| Formula | Functional | Remark | Interfacial work of separation [J m-2] |
|---|---|---|---|
| Li3TaO4(001)/BaSnF6(01-12) | ML-r²SCAN+rVV10 | this method failed a lab check | 0.86 |
| Fm-3m Pd(110) on P-421m BaTe3(001) | ML-r²SCAN+rVV10 | this method failed a lab check | 2.46 |